Values estimated by a neural network for known or invented materials:

Sc2GeSe [P4/mmm] was studied in ML-r²SCAN, where its density equals 4.9 g cm⁻³.
LaIn2VO6 [R3, rhombohedral] (at 300 K) was studied in ML-r2SCAN+U, where its constant-volume heat capacity equals 2.5 MJ/(m³ K).
Ni7B3 [P63mc] was studied in ML-r²SCAN, where its intensity reflection coefficient at 633 nm equals 58 %.
Within ML-r²SCAN, Mn2Tl3CdI3O18 [P-1, triclinic] is found to have a hole density-of-states effective mass of 8 mₑ.
Cu3BaO4 [Pmm2, orthorhombic] was studied in ML-r²SCAN, where its hydrostatic pressure coefficient of the energy gap equals 0 meV/GPa.
Cs3CePI9 [C2/c] was studied in ML-r2SCAN+rVV10, where its E_form (SOC) equals -1.3 eV atom⁻¹.
Within ML-r2SCAN and HSE06, Gd3NiScS7 [P63, hexagonal] is found to have a reflectance in the transparent region below the gap of 0.20.
Ni2Y3N3 [I4/mmm, tetragonal] was studied in ML-r²SCAN, where its energy of the lowest non-ferromagnetic order relative to the ferromagnetic state equals -1 meV per magnetic atom.